Machine-learned estimates follow: all values approximate what the named method would give, and none is a calculation or measurement. Some random noise has been added.

[ML-estimated r2SCAN] The segregation energy (energy change on moving the dopant from inside the semiconductor to its most stable interface site) for substitutional Bi at the boundary between Ge(110) and a film of YNi (remark: an idealized interface) is -1.2 eV.
Note that the ML-estimated r2SCAN bulk-to-interface transfer energy (dopant energy at the best interface site minus that in the semiconductor) for S substituting for Si at the buried interface of Sc2Pt-covered Si(111) (remark: an idealized interface) is -2.2 eV.
The entry for Al substituting for Ge located at the Ge(110)/ScB12 boundary (remark: an idealized interface) records the ML-estimated r2SCAN minimum segregation energy (interface minus semiconductor interior, at the most favourable site) as -0.47 eV.
Turning to an interface holding B at 3/4 monolayer coverage between Ag(111) and C49-type TiSi2(001) (remark: not checked against measurements), the ML-estimated r2SCAN relaxed separation work amounts to 1.5 J/m².
For the Ru interstitial at the EuSi2/Si(001) interface (remark: an idealized interface), the segregation energy per dopant atom expected from ML-estimated r2SCAN is -3.05 eV.
Result for the 1NN complex of a single H atom replacing Mo with the Be_Te substitutional defect in monolayer MoTe2, ML-estimated HSE06 level, defect binding energy (pair and separate parts all uncharged, positive means bound): about 2.0 eV.
Note that the ML-estimated r2SCAN relaxed separation work for Mo(110) on X1 oxyorthosilicate-type La2SiO5(100) with Al at an areal density of 12.4 nm^-2 trapped beneath the film (remark: not checked against measurements) is 0.8 J/m2.
For the segregation energy (best interface site versus semiconductor bulk, negative values favour pile-up) for the YGe (CrB type)/Si(110) interface with Ga at a site normally held by Si (remark: an idealized interface), the ML-estimated r2SCAN value is -1.22 eV.
Here the work of separation (relaxed, with the impurity staying on whichever surface gives the lower energy) for Rh(111) in contact with baddeleyite-type ZrO2(-111) across an interface containing Ti impurities at 1.4e15 cm⁻² (remark: not checked against measurements) is given by ML-estimated r2SCAN as 2.3 J/m².
With exchange and correlation described by ML-estimated r2SCAN, the solute segregation energy (energy with the dopant at its preferred interface site less that with it in the semiconductor) for C on a host lattice site at the interface between VSi2 and Ge(110) (remark: an idealized interface) is about -1.03 eV.
ML-estimated r2SCAN | a single Na interstitial at the junction of Sr and Ge(111) (remark: an idealized interface) | interface segregation energy | -0.88 eV
If you need the binding energy (neutral pair relative to its separate neutral parts, positive if bound) for the Ga_Si substitutional defect immediately neighbouring Se on the Si sublattice in Si (Fd-3m), ML-estimated HSE06 gives 1.9 eV.
The ML-estimated HSE06 prediction for the association energy (energy released on pairing, with all species neutral) of a defect pair in bulk 2H-WS2 with a single Nb interstitial next to a single Br atom replacing S is about 0.1 eV.
Property: work of separation after relaxation; system: Bi(0001) in contact with Ti-ended TiB2(0001) (aluminium diboride structure) across an interface containing S at 2.43 monolayer coverage (remark: this method has passed no lab check, and failed one on pairs that react); ML-estimated r2SCAN+rVV10 value: 0.7 J/m2.
The ML-estimated HSE06 data give the defect-pair binding energy for Bi substituting for O adjacent to Ba on the Sn sublattice in litharge-type SnO (remark: all defects neutral) as about -0.1 eV.
